Values estimated by a neural network

Crystal & Space group & Method & Mean electron effective mass [m_e] \\
\hline
Ra$_3$Ca$_2$Bi$_2$I$_4$ & Pm, monoclinic & ML-r²SCAN+rVV10 & 0.41 \\
TlOBr & P2$_1$, monoclinic & ML-r²SCAN+rVV10 & 0.266 \\
Zn$_5$In$_2$Te$_8$ & I$\bar{4}$m2, tetragonal & ML-r²SCAN+rVV10 & 0.163 \\
Be2SnS4 & P-42m & ML-r²SCAN & 0.39 \\